# Machine-learning estimates for known or invented materials (not first-principles results)

RbBa2Ni2F9 [R3m, no. 160] by ML-r2SCAN+U shifted to the HSE06 gap => onset of direct absorption at 1 per μm 6.6 eV
Sr3PbS4 [R-3m, no. 166] by ML-r2SCAN shifted to the HSE06 gap => onset of direct absorption at 1 per μm 3.2 eV